Formula & Symmetry & Functional & Result \\
\hline
Sn(SO4)2 & C2/m & ML-DFT-r2SCAN & maximum phonon frequency 1392 cm⁻¹ \\
Ag₂SeO₄ & Fddd, orthorhombic & ML-r2SCAN + SOC & band gap Eg including spin-orbit coupling (r2SCAN) 0.83 eV \\
NbTaGeC & Cm, monoclinic & ML-DFT-r2SCAN & small-sphere absorption in water over the 700–1350 nm range 4.86 μm²/μm³ \\
Zn3Ta3NiGa2 & P-62m & ML-DFT-r2SCAN & ρλ 23.8 ×10⁻¹⁶ Ω m² \\